ML-r2SCAN+rVV10 with HSE06 band edges predicts that Pm-3m TiIr3(110) on C2/c SrSiO3(11-1) (remark: this method failed a lab check) has an electron barrier height of 2.06 eV. ML-r²SCAN gives paired B-on-Zn and Zn-on-B antisites in Ta5ZnB2 in No. 140 (charge: 0) a defect formation energy E_form of a closely spaced antisite pair of 1.44 eV.